Machine-learning estimates, not calculations

{"formula": "Pm-3m SrTl(110) on Fm-3m Au(111)", "xc": "ML-r2SCAN+rVV10", "work of separation W_sep [J m⁻²]": 2.06}
{"formula": "ZrAl3(001) [I4/mmm] on top of TiO(20-1) [C2/m]", "xc": "ML-r2SCAN+rVV10", "work of separation W_sep [J m⁻²]": 2.17}
{"formula": "GeF2(100) [P212121] on top of RbSmSe2(10-14) [R-3m]", "xc": "ML-r2SCAN+rVV10", "work of separation W_sep [J m⁻²]": 0.51}
{"formula": "Zr5Si3(10-11) [P63/mcm] on top of Sc5Ge3(10-11) [P63/mcm]", "xc": "ML-r2SCAN+rVV10", "work of separation W_sep [J m⁻²]": 2.96}
{"formula": "Fm-3m DyH2(110) on P63/mmc Ti2GaN(0001)", "xc": "ML-r2SCAN+rVV10", "work of separation W_sep [J m⁻²]": 2.23}
{"formula": "Sb2Se3(100) [Pnma] on top of Ba3TiS5(001) [I4/mcm]", "xc": "ML-r2SCAN+rVV10", "work of separation W_sep [J m⁻²]": 0.51}
{"formula": "Ima2 Ba2In2O5(100) on I-42d AgAlSe2(101)", "xc": "ML-r2SCAN+rVV10", "work of separation W_sep [J m⁻²]": 2.61}
{"formula": "P63/mmc Ti2AlN(10-10) on P-6m2 WC(10-10)", "xc": "ML-r2SCAN+rVV10", "work of separation W_sep [J m⁻²]": 3.04}
{"formula": "Fm-3m Ir(100) on Pnma IrSi(101)", "xc": "ML-r2SCAN+rVV10", "work of separation W_sep [J m⁻²]": 4.77}
{"formula": "I4/mcm Mo5Ge3(101) on P-6m2 WN(0001)", "xc": "ML-r2SCAN+rVV10", "work of separation W_sep [J m⁻²]": 5.54}
{"formula": "Cmcm YSi(010) on I-42d AgInSe2(110)", "xc": "ML-r2SCAN+rVV10", "remark": "this method failed a lab check: work of separation", "work of separation W_sep [J m⁻²]": 1.56}
{"formula": "P42/nmc ZrO2(001) on Fm-3m LiH(100)", "xc": "ML-r2SCAN+rVV10", "work of separation W_sep [J m⁻²]": 0.64}
{"formula": "Sr(111) coating on BaO-terminated BaSnO3(001)", "xc": "ML-r2SCAN+rVV10", "remark": "this method failed a lab check: a work of adhesion's change between two substrates", "work of separation W_sep [J m⁻²]": 0.81}
{"formula": "P6/mmm ZrB2(10-11) on P63/mmc Co(10-10)", "xc": "ML-r2SCAN+rVV10", "work of separation W_sep [J m⁻²]": 3.67}
{"formula": "TiSi2(010) [Cmcm] on top of InNbO4(010) [P2/c]", "xc": "ML-r2SCAN+rVV10", "remark": "this method failed a lab check: work of separation", "work of separation W_sep [J m⁻²]": 2.56}
{"formula": "Cu(111) on SiO2(001) (α-cristobalite structure)", "xc": "ML-r2SCAN+rVV10", "remark": "this method failed a lab check: a work of adhesion's change between two substrates", "work of separation W_sep [J m⁻²]": 1.51}
{"formula": "BaAg5(0001) [P6/mmm] on top of PtCoO2(0001) [R-3m]", "xc": "ML-r2SCAN+rVV10", "work of separation W_sep [J m⁻²]": 3.71}
{"formula": "Fd-3m Si(100) on Pnnm FeP2(101)", "xc": "ML-r2SCAN+rVV10", "work of separation W_sep [J m⁻²]": 2.33}
{"formula": "Hf3AlN(010) [Cmcm] on top of Ni2In3(01-11) [P-3m1]", "xc": "ML-r2SCAN+rVV10", "work of separation W_sep [J m⁻²]": 3.1}
{"formula": "P6222 TaGe2(10-10) on P21/m Nb2Se3(10-1)", "xc": "ML-r2SCAN+rVV10", "work of separation W_sep [J m⁻²]": 1.45}
{"formula": "Pna21 CdP2(100) on Fm-3m LiCl(100)", "xc": "ML-r2SCAN+rVV10", "work of separation W_sep [J m⁻²]": 0.32}
{"formula": "Pd(001) coating on tetragonal zirconia-structured HfO2(001)", "xc": "ML-r2SCAN+rVV10", "remark": "this method failed a lab check: a work of adhesion's change between two substrates", "work of separation W_sep [J m⁻²]": 1.3}
{"formula": "YB2(11-20) [P6/mmm] on top of Li2AgSb(110) [F-43m]", "xc": "ML-r2SCAN+rVV10", "remark": "this method failed a lab check: work of separation", "work of separation W_sep [J m⁻²]": 1.63}
{"formula": "Pt2Ge(10-11) [P-62m] on top of Au(100) [Fm-3m]", "xc": "ML-r2SCAN+rVV10", "work of separation W_sep [J m⁻²]": 2.45}